Machine-learning estimates for real and hypothetical materials (not first-principles results).

## Ca4MgO5(105) surface [Immm], from the bulk band edges
ML-HSE06 results
ionisation energy: 5.05 eV